Calculated results with some random noise added

HfO2 [Pca21], Sc on Hf's site next to Si on Hf's site
functional: approximate HSE06 hybrid DFT
pairing energy (positive = bound) for Sc_Hf^-1 + Si_Hf^-1 ⇌ (Sc_Hf–Si_Hf)^-2: -0.28 eV

3C-SiC [F-43m], vacancy of C next to a vacancy of Si
functional: approximate HSE06 hybrid DFT
remark: v_Si can rearrange into a lower defect
pairing energy (positive = bound) for neutral pair from neutral constituents: 3.68 eV